All results below come from a machine-learned surrogate that estimates what the named method would give; none is a calculation or measurement. Some random noise has been added.

Modelling the Ga-on-Si substitution in the interfacial region of Ni4B3/Si(001) (remark: an idealized interface) with ML-estimated r2SCAN, one finds that the segregation energy (negative when the best interface site is more stable than a site inside the semiconductor) is -0.9 eV.
The neutral complex binding energy obtained with ML-estimated HSE06 for the Ta_i defect next to one Sc atom in an interstitial position in AlAs (F-43m) is 0.9 eV.
If you need the relaxed separation work for the CuPd(110)/VN(001) (rock salt structure) interface after the addition of 6.6 atoms/nm² of O (remark: this method has passed no lab check, and failed one on pairs that react), ML-estimated r2SCAN+rVV10 gives about 1.12 J/m².
For the work of separation (relaxed, with the impurity staying on whichever surface gives the lower energy) for Nb(110) on YF3(010) (β-YF3 structure) with H at a dose of 1.3e15 cm^-2 trapped beneath the film (remark: this method failed a lab check: a work of adhesion's change between two substrates), the ML-estimated r2SCAN+rVV10 value is 0.55 J/m2.
This section concerns the LaCu2 (relaxed from COD 1524225)/Si(001) interface with the Nb_i defect (remark: an idealized interface), whose segregation energy (negative when the best interface site is more stable than a site inside the semiconductor) in ML-estimated r2SCAN is -2.4 eV.
The entry for a layer of Ag(001) on a substrate of SnO2(101) (rutile structure) with 9.8 N atoms per square nanometre sandwiched between them (remark: this method failed a lab check: a work of adhesion's change between two substrates) records the ML-estimated r2SCAN+rVV10 relaxed separation energy per unit area as 0.38 J/m2.
For an interstitial C atom placed at the CaBi2-on-Si(001) interface (remark: an idealized interface), the interface segregation energy (referenced to the dopant inside the semiconductor, negative if the best interface site attracts it) expected from ML-estimated r2SCAN is -2.3 eV.
If ML-estimated HSE06 is used for silicon containing a single Al interstitial attached to a vacancy with one Mg on neighbouring lattice sites, the resulting interstitial binding energy (relative to the existing neutral cluster and a distant neutral interstitial, positive if bound) is 3.8 eV.
Using ML-estimated r2SCAN, we find that the relaxed work of adhesion for an overlayer of NiAl(110) on antifluorite-type Li2O(110) with Cl at a coverage of 1/4 ML at the buried interface (remark: not checked against measurements) is 0.29 J/m2.
Going by ML-estimated r2SCAN, the segregation energy per atom (most stable interface position minus a position inside the semiconductor) for an interface between amorphous Al0.6Si0.4O1.7 and Si(001) containing one W atom in an interstitial position (remark: an idealized interface; a learned potential made the glass) should be -0.23 eV.
The ML-estimated HSE06 number for the interstitial detachment energy (cost of moving the added interstitial far from the cluster, all species neutral) of interstitial O added to a single Se3V defect in germanium is 0.89 eV.
The table lists the ML-estimated HSE06 pair dissociation energy (energy needed to split the neutral pair into isolated neutral defects) for a single Ti atom replacing Ge immediately neighbouring S at a site normally held by Ge in germanium as 1.6 eV.
